Calculated results with some random noise added

C on O's site next to N on O's site in HfO2 [Pca21] was studied in approximate DFT-HSE06, where its acceptor ionization energy (-/0) equals 4.02 eV.